# A fitted model's guesses for materials that may not exist

Within ML-r²SCAN, platinum in rhodium at 600 K is found to have a grain-boundary segregation free energy ΔG_seg of -0.22 eV.